Properties predicted by machine learning for real and hypothetical materials:

ML-DFT-r2SCAN run on HfPd6Sb (space group P4/mmm) finished: unscreened plasma frequency = 3.3 eV
ML-DFT-r2SCAN run on monoclinic Ti5CuZn4 (space group No. 12) finished: unscreened plasma frequency = 2.6 eV
ML-DFT-r2SCAN run on monoclinic Mn5Cu6Al (space group No. 10) finished: unscreened plasma frequency = 3.7 eV
ML-DFT-r2SCAN run on La4Y3HfSiPd5 (space group P4/mmm) finished: unscreened plasma frequency = 3.2 eV